Machine-learning estimates, not calculations

We ran surrogate r2SCAN+rVV10 on Sb(0001) on a W-terminated WC(0001) (tungsten carbide structure) substrate (remark: this method has passed no lab check, and failed one on pairs that react) and found that its ideal work of separation is 1.91 J/m2.
When monoclinic Pt₅Se₄(001) grown on cubic FeCo(110) is calculated with surrogate r2SCAN+rVV10, the ideal work of separation is 2.41 J/m2.
When Au(001) on a PtSi(210) (MnP structure) substrate is calculated with surrogate r2SCAN+rVV10 (remark: this method has passed no lab check, and failed one on pairs that react), the ideal work of separation is 2.34 J/m2.
When P42/m PdS(110) on I4/mmm Ba2PbO4(110) is calculated with surrogate r2SCAN+rVV10, the ideal work of separation is 0.76 J/m2.
We ran surrogate r2SCAN+rVV10 on cubic NdB₆(111) grown on cubic Ca(111) and found that its ideal work of separation is 1.5 J/m2.
We ran surrogate r2SCAN+rVV10 on cubic ErMg(111) grown on hexagonal Ni₃N(0001) and found that its ideal work of separation is 3.86 J/m2.
We ran surrogate r2SCAN+rVV10 on P6/mmm ThIr5(10-10) on Fm-3m TiC(100) and found that its ideal work of separation is 3.17 J/m2.
We ran surrogate r2SCAN+rVV10 on cubic CoAl(110) grown on cubic Nb₃Al₂C(110) and found that its ideal work of separation is 3.48 J/m2.
When cubic Ag(110) grown on tetragonal Tb₂O₂Te(103) is calculated with surrogate r2SCAN+rVV10 (remark: this method failed a lab check: work of separation), the ideal work of separation is 1.02 J/m2.
When cubic TiN(100) grown on orthorhombic HfGe₂(010) is calculated with surrogate r2SCAN+rVV10, the ideal work of separation is 1.63 J/m2.
When cubic Ni(111) grown on hexagonal LaGa₂(0001) is calculated with surrogate r2SCAN+rVV10, the ideal work of separation is 3.73 J/m2.
We ran surrogate r2SCAN+rVV10 on Pm-3m CoAl(110) on P-6m2 GaSe(0001) (remark: this method failed a lab check: work of separation) and found that its ideal work of separation is 0.53 J/m2.
We ran surrogate r2SCAN+rVV10 on P42/mnm IrO2(110) on Cmce P(010) (remark: this method failed a lab check: work of separation) and found that its ideal work of separation is 1.37 J/m2.
When monoclinic Co₂Al₉(001) grown on cubic PtAs₂(100) is calculated with surrogate r2SCAN+rVV10 (remark: this method failed a lab check: work of separation), the ideal work of separation is 2.33 J/m2.
We ran surrogate r2SCAN+rVV10 on hexagonal LaZn₅(112̄1) grown on tetragonal BaS₃(100) (remark: this method failed a lab check: work of separation) and found that its ideal work of separation is 2.02 J/m2.
We ran surrogate r2SCAN+rVV10 on I4/mmm VNi3(001) on P213 PdGa(100) and found that its ideal work of separation is 3.87 J/m2.